- Hf₆NbGe in P6̄m2: ML-DFT-r2SCAN reflectance (550 nm) 56.0 %
- Hf2ZnSc2 in C2/m: ML-DFT-r2SCAN reflectance (550 nm) 53.6 %
- MgTaSn in P4/nmm: ML-DFT-r2SCAN reflectance (550 nm) 48.8 %
- CaAu2Al2 in P4/nmm: ML-DFT-r2SCAN reflectance (550 nm) 68.9 %